Machine-learning estimates, not calculations

α-quartz SiO2 (space group P3221), Ga on Si's site next to Se on O's site / ML-predicted HSE (remark: shallow levels aren't counted) / transition level above valence band (+1/0) 2.25 eV
diamond cubic silicon (space group Fd3̄m, cubic), nearest-neighbor Cd_Si–Clᵢ pair / ML-predicted HSE / binding energy (positive if they attract) (Cd_Si(0) + Cl_i(+1) → Cd_Si–Cl_i(+1)) 0.98 eV
monoclinic zirconia (space group P2₁/c, monoclinic), nearest-neighbor Ba_Zr–Si_Zr pair / estimated HSE / binding energy (positive if they attract) (Ba_Zr(-2) + Si_Zr(0) → Ba_Zr–Si_Zr(-2)) 1.19 eV
cubic gallium phosphide, nearest-neighbor O_P–Mnᵢ pair / ML-predicted HSE / binding energy (positive if they attract) (Fermi level at the conduction band's bottom) 0.96 eV
wurtzite aluminum nitride (space group P6₃mc, hexagonal), antimony diffusing interstitially, q=+5 / ML-predicted r²SCAN / migration barrier 3.17 eV
α-gallium nitride, nearest-neighbor Y_Ga–Zn_Ga pair / ML-HSE / binding energy (positive if they attract) (Fermi level at the conduction band's bottom) 0.05 eV
rutile tin dioxide (space group P4₂/mnm, tetragonal), nearest-neighbor Sn_O–Ti_Sn pair / ML-predicted HSE (remark: shallow levels aren't counted) / transition level above valence band (+6/+4) 0.95 eV
cubic yttrium oxide, nearest-neighbor Sn_Y–Ti_Y pair / ML-predicted HSE / binding energy (positive if they attract) (Sn_Y(-1) + Ti_Y(0) → Sn_Y–Ti_Y(-1)) 0.33 eV
zincite (zinc oxide), nearest-neighbor In_Zn–Cᵢ pair / surrogate HSE / binding energy (positive if they attract) (Fermi level at mid-gap) -0.46 eV
rutile (titanium dioxide), nearest-neighbor C_O–F_O pair / ML-estimated HSE / binding energy (positive if they attract) (C_O(+4) + F_O(+1) → C_O–F_O(+5)) 0.08 eV
InGaZnO4 (space group P2/m), Ge on In's site next to Lu on Ga's site, an ordered alloy / ML-predicted HSE / binding energy (positive if they attract) (between neutral defects) 0.15 eV
ZrSiO4 (space group I41/amd), Te migration by the vacancy mechanism, zircon-type, on O's site, paired with a vacancy of O, charge 0 / ML-estimated HSE / migration barrier 4.49 eV
α-quartz GeO2 (space group P3121), Br on O's site next to interstitial N / ML-predicted HSE / binding energy (positive if they attract) (Br_O(+1) + N_i(+2) → Br_O–N_i(+3)) -1.49 eV
3C-SiC (space group F-43m), Bi on Si's site next to O on Si's site / ML-estimated HSE / binding energy (positive if they attract) (Bi_Si(+1) + O_Si(0) → Bi_Si–O_Si(+1)) 0.97 eV
beta-gallium oxide, nearest-neighbor Sr_Ga–Oᵢ pair / estimated HSE (remark: shallow levels aren't counted) / transition level above valence band (0/-1) 2 eV
θ-Al2O3 (space group C2/m), I on O's site next to N on O's site / ML-predicted HSE (remark: shallow levels aren't counted) / transition level above valence band (+2/+1) 1.41 eV